Learned estimates of DFT results (not simulated directly).

[ML-r2SCAN+rVV10 with HSE06 band edges] ML PdSe2 on a TiS2 electrode (remark: this method failed a lab check): electron injection barrier = 1.77 eV
[ML-DFT (r2SCAN)] Ca3Ir4Lu4 (space group Immm, orthorhombic): plasma frequency = 2.74 eV
[ML-r2SCAN+rVV10 with HSE06 band edges] Sn (100)–KBr (110) (rock salt type) interface: electron injection barrier = 2.52 eV
[ML-r2SCAN with HSE06 band edges] BaLaAl3B4PbO14 (space group Amm2, orthorhombic), Pb antisite on the B site, defect formation energy minimized over growth conditions (remark: further charges may be stable): defect formation energy at mid-gap = 1.97 eV
[ML-hybrid DFT (HSE06)] AgScCdSiS4 (space group I-4, tetragonal): estimated band gap Eg = 2.16 eV
[ML-r2SCAN+rVV10] P-3m1 Pd3P2S8 (0001) with a Fd-3m ScNi2 (100) overlayer (remark: this method failed a lab check): work of separation = 2.65 J/m2
[ML-HSE06 + spin-orbit coupling] junction between In0.5Al0.4375Ga0.0625As and InP (substrate: InAs(001)) (remark: this method failed a lab check): CBO (InP relative to In0.5Al0.4375Ga0.0625As) = -0.07 eV
[ML-DFT (r2SCAN)] Rb4Li2Cu4SiTe7 (space group C2221), (010) surface: γ_surf = 0.23 J/m2
[ML-r2SCAN+rVV10] LaTiVO6 (space group Fdd2, orthorhombic): B0 = 127 GPa
[ML-DFT (r2SCAN)] MgIrP(110) (space group F-43m, cubic): γ_surf = 0.84 J/m2
[ML-DFT (r2SCAN)] Hf2ReRh (space group Fm-3m, cubic): plasma frequency = 3.24 eV
[ML-DFT (r2SCAN)] amorphous Fe63Nb37 oxide (remark: a learned potential made the glass): static dielectric constant = 19.5
[ML-hybrid DFT (HSE06)] CdBe3S4 (space group R3m, rhombohedral), S antisite on the Cd site (remark: further charges may be stable): (+/0) defect level above the top of the valence band = 0.63 eV
[ML-r2SCAN+rVV10] TlFe2AlTe4 (space group P-1): elastic shear modulus = 11.1 GPa
[ML-DD-RSH-CAM with spin-orbit coupling] Ba5Sn2O9 (space group C2, monoclinic): estimated band gap Eg = 5.63 eV
[ML-DFT (r2SCAN)] Mn (space group I-43m), dilute Ba solute: solution energy referenced to the solute's elemental chemical potential = 3.55 eV
[ML-r2SCAN+U] KFe8O12 (space group P1, triclinic): enthalpy of formation = -1.67 eV per atom
[ML-r2SCAN+rVV10 with HSE06 band edges] P-43m Cu3VS4 (110) deposited on F-43m ZrCoBi (110): VBO (Cu3VS4 relative to ZrCoBi) = -0.66 eV
[ML-r2SCAN+rVV10] SnSiAlZnOx glass (Sn:Si:Al:Zn = 29:25:24:22) (remark: a learned potential made the glass): dens. = 4.50 g/cc
[ML-r2SCAN with HSE06 band edges] V3Rh on InP(001) (remark: this method failed a lab check): electron injection barrier = 0.41 eV
[ML-r2SCAN+rVV10 with HSE06 band edges] P6/mmm TaB2(10-11) on Pa-3 PtP2(100) (remark: this method failed a lab check): electron injection barrier = 0.93 eV
[ML-hybrid DFT (HSE06)] ordered Ba0.5Ca0.5P (space group P-62m, hexagonal), substitutional S on the P site (remark: further charges may be stable): (+/0) defect level above the top of the valence band = 0.25 eV
[an ML model of a dielectric-dependent hybrid + spin-orbit coupling] junction between β-Al0.25In0.25Ga1.5O3 and β-Al1.25In0.5Ga0.25O3 (substrate: β-Al0.75Ga1.25O3(010)) (remark: this method failed a lab check): VBO (β-Al0.25In0.25Ga1.5O3 relative to β-Al1.25In0.5Ga0.25O3) = 0.15 eV
[an ML model of the study of adsorption in HSE06 (starting from r2SCAN+rVV10's structures)] Cu3AgP8 (space group Pc), (011) surface: HSE06 adsorption energy of CO = -0.58 eV